AuGa on ZnTe(001) | ML-r2SCAN meta-GGA | interface energy 0.62 J m⁻²
BePd/diamond (111) contact | ML-r2SCAN meta-GGA | interface energy 3.58 J m⁻²
Pd$_3$Sn/CdTe (110) contact | ML-r2SCAN meta-GGA | interface energy 0.70 J m⁻²
Mo$_3$Si/3C-SiC (110) contact | ML-r2SCAN meta-GGA | interface energy 2.66 J m⁻²
Hf$_3$Si$_2$/ZnO (000$\bar{1}$) contact | ML-r2SCAN meta-GGA | interface energy -3.36 J m⁻²
Ti$_3$AlC$_2$/AlAs (001) contact | ML-r2SCAN meta-GGA | interface energy -0.16 J m⁻²
Tl/InP (110) contact | ML-r2SCAN meta-GGA | interface energy 0.61 J m⁻²
Hf$_5$Sn$_3$/Ga$_2$AsP (001) contact | ML-r2SCAN meta-GGA | interface energy -0.03 J m⁻²
AuSn/AlGaAs$_2$ (001) contact | ML-r2SCAN meta-GGA | interface energy 0.70 J m⁻²
Co$_2$P/AlN (0001) contact | ML-r2SCAN meta-GGA | interface energy 2.22 J m⁻²
AuPb$_2$/ZnO (000$\bar{1}$) contact | ML-r2SCAN meta-GGA | interface energy 0.92 J m⁻²
Nb$_3$Pt/Si (111) contact, with S segregation | ML-r2SCAN meta-GGA | interface energy -0.02 J m⁻²
Ni2Si on H-terminated diamond(110) | ML-r2SCAN meta-GGA | interface energy 1.10 J m⁻²
TiC/InGaAs$_2$ (001) contact | ML-r2SCAN meta-GGA | interface energy 0.78 J m⁻²
Mg$_2$Cu/diamond (110) contact | ML-r2SCAN meta-GGA | interface energy 3.87 J m⁻²
HfB$_2$/Si (110) contact, with S segregation | ML-r2SCAN meta-GGA | interface energy 1.50 J m⁻²